Machine-learning estimates, not calculations

cubic Li3Sb (110) grown on tetragonal Ba2PbO4 (110) by estimated r2SCAN+rVV10 → ideal work of separation 1.7 J m-2
orthorhombic Co2Si (001) grown on orthorhombic K2PtS2 (001) by estimated r2SCAN+rVV10 (remark: this method failed a lab check: work of separation) → ideal work of separation 0.5 J m-2
delafossite PtCoO2 (01-12) grown on monoclinic AlNbO4 (001) by estimated r2SCAN+rVV10 (remark: this method failed a lab check: work of separation) → ideal work of separation 1.2 J m-2
B2 HoRh (110) grown on tetragonal MoO2 (101) by estimated r2SCAN+rVV10 → ideal work of separation 3 J m-2
hexagonal SrAg5 (0001) grown on tetragonal InBi (102) by estimated r2SCAN+rVV10 → ideal work of separation 1.3 J m-2
fluorite CaF2 (111) grown on rhombohedral NaYS2 (10-11) by estimated r2SCAN+rVV10 → ideal work of separation 0.7 J m-2
rock-salt PaN (100) grown on cementite-type Cr3C (011) by estimated r2SCAN+rVV10 → ideal work of separation 3.4 J m-2
cubic AuZn (100) grown on cubic ZnSe (110) by estimated r2SCAN+rVV10 (remark: this method failed a lab check: work of separation) → ideal work of separation 1 J m-2
CrB-type NiB (010) grown on cubic ScPt3 (110) by estimated r2SCAN+rVV10 → ideal work of separation 4 J m-2
monoclinic AlNbO4 (20-1) grown on tetragonal BaO2 (001) by estimated r2SCAN+rVV10 → ideal work of separation 0.6 J m-2
F-43m CuCl(110) on C2/m Gd3BiO3(20-1) by estimated r2SCAN+rVV10 → ideal work of separation 1.6 J m-2
cubic HfW2 (111) grown on bcc W (111) by estimated r2SCAN+rVV10 → ideal work of separation 5.8 J m-2